* ordered Sr0.5Ca0.5SnAs2 (110) surface (space group I2_13, #199): an ML model of the study of adsorption in HSE06+D4 (starting from r2SCAN's structures) adsorption energy of H by HSE06+D4 -0.17 eV
* Hf9Nb3Si2N9 (space group Ama2), (110) surface: ML-RPBE adsorption energy of H by RPBE -0.79 eV
* Fe2Cu3Ge (10-14) surface (space group P-3m1, #164): an ML model of the study of adsorption in HSE06+D4 (starting from r2SCAN's structures) adsorption energy of S by HSE06+D4 -2.06 eV
* Ba3Al2Ge4 (001) surface (space group C2/m, #12): ML-BEEF-vdW, on RPBE's structures adsorption energy of OH by BEEF-vdW -1.48 eV
* NPd8 (301) surface (space group I4/mmm, #139): an ML model of the study of adsorption in HSE06 (starting from r2SCAN's structures) adsorption energy of O by HSE06 1.11 eV
* LiScSi2 (210) surface (space group Pnma, #62): an ML model of the study of adsorption in HSE06 (starting from r2SCAN's structures) adsorption energy of OH by HSE06 -1.47 eV
* Zr3GeO (space group Cmcm), (023) surface: ML-RPBE adsorption energy of CO by RPBE -2.43 eV
* MnNi5Ge3 (001) surface (space group Cmcm, #63): ML-RPBE adsorption energy of S by RPBE -1.46 eV
* CaCd2P2 (10-11) surface (space group P-3m1, #164): an ML model of the study of adsorption in HSE06+D4 (starting from r2SCAN's structures) adsorption energy of CO by HSE06+D4 -0.40 eV
* Pt5SiSb (112) surface (space group P4/mmm, #123): an ML model of the study of adsorption in HSE06+D4 (starting from r2SCAN+rVV10's structures) adsorption energy of O by HSE06+D4 0.64 eV
* PtO2 (space group P42/mnm), (110) surface: an ML model of the study of adsorption in HSE06 (starting from r2SCAN+rVV10's structures) adsorption energy of CO by HSE06 -1.63 eV
* BaHfP2 (110) surface (space group I-42d, #122): ML-RPBE adsorption energy of N by RPBE -0.09 eV